Properties predicted by machine learning for real and hypothetical materials (not simulated directly)

[ML-r²SCAN] HfSnGeO6 [P4/nmm, No. 129]: electronic contribution to the dielectric constant from r2SCAN = 4.2
[ML-r2SCAN and HSE06] NiAl2O4 [Imma]: optical permittivity ε_opt = 3.3
[ML-HSE06] BaCrF5 [C2/c, No. 15]: optical permittivity ε_opt = 2.2
[ML-r²SCAN] Na6Fe2Se3S3 [P2/c, No. 13]: electronic contribution to the dielectric constant from r2SCAN = 5.0
[ML-HSE06] TbScO3 [R-3, No. 148]: optical permittivity ε_opt = 3.9
[ML-r²SCAN] Pb26BeS27 [Imm2, No. 44]: electronic contribution to the dielectric constant from r2SCAN = 12
[ML-r²SCAN] CsLi3Pd4S6 [P21]: electronic contribution to the dielectric constant from r2SCAN = 7.2
[ML-HSE06] Na3Nb3In2C3O18 [Pmn2_1, No. 31]: optical permittivity ε_opt = 3.4
[ML-r²SCAN] Zn2SiS4 [C222_1, No. 20]: optical permittivity ε_opt = 5.3
[ML-HSE06] Rb2NaBP2 [F-43m, No. 216]: optical permittivity ε_opt = 4.1
[ML-HSE06] MgP2 [P43212]: optical permittivity ε_opt = 6.6
[ML-HSE06] Rb7InTe4 [R-3m]: optical permittivity ε_opt = 3.7
[ML-r2SCAN and r2SCAN+rVV10] C5H7O2Tl [R32, No. 155]: optical permittivity ε_opt = 3.0
[ML-HSE06, on the structure from r2SCAN] Mg4O7 [P-1, No. 2]: optical permittivity ε_opt = 2.8
[ML-HSE06] La2ZnRuO6 [R-3]: optical permittivity ε_opt = 5.4
[ML-PBEsol+U] Nd3Gd3Nb2O14 [C2/c]: optical permittivity ε_opt = 5.0
[ML-r²SCAN] C16H20N2O2 [P1, No. 1]: electronic contribution to the dielectric constant from r2SCAN = 2.8
[ML-HSE06] YScZrO5 [Cmc2_1, No. 36]: optical permittivity ε_opt = 3.6
[ML-r2SCAN+U and HSE06] Mg2AlFeO5 [P3m1]: optical permittivity ε_opt = 3.5
[ML-r²SCAN] ZnZr4O9 [C2/m, No. 12]: optical permittivity ε_opt = 4.7
[ML-r²SCAN] CuSi3As2S2 [P-4m2, No. 115]: electronic contribution to the dielectric constant from r2SCAN = 9
[ML-r²SCAN] SrMg2As2 [P-3m1, No. 164]: optical permittivity ε_opt = 7.5
[ML-r²SCAN] CaMg2BeO4 [I-42m, No. 121]: electronic contribution to the dielectric constant from r2SCAN = 3.0
[ML-HSE06] BaZnAlF7 [P2_1, No. 4]: optical permittivity ε_opt = 2.2
[ML-HSE06] Y2Co3Sb3O14 [C2/m]: optical permittivity ε_opt = 4.1
[ML-r²SCAN] NdMg2H7 [P4_12_12, No. 92]: optical permittivity ε_opt = 5.6
[ML-HSE06] Ca2NiMnO6 [P312, No. 149]: optical permittivity ε_opt = 4.8
[ML-r2SCAN+U and HSE06] BiFe2GdO6 [R3]: optical permittivity ε_opt = 5.9
[ML-HSE06] Mo6S11 [P-1]: optical permittivity ε_opt = 12
[ML-r²SCAN] BaRaI4 [P2/c, No. 13]: electronic contribution to the dielectric constant from r2SCAN = 3.4
[ML-HSE06, on the structure from r2SCAN+U] FeTaO4 [Cmcm, No. 63]: optical permittivity ε_opt = 4.4
[ML-r²SCAN] Na3IrH6 [Pnma, No. 62]: electronic contribution to the dielectric constant from r2SCAN = 3.1